| Crystal | Symmetry | System | Method | Ionisation energy [eV] |
|---|---|---|---|---|
| Ba1 F4 O1 Ti1 (100) | Pbcm | from the bulk band edges | ML-r²SCAN | 7.53 |
| Cl2 Cr4 Ge2 O9 (01-12) | P321 | from the bulk band edges | ML-HSE | 7.91 |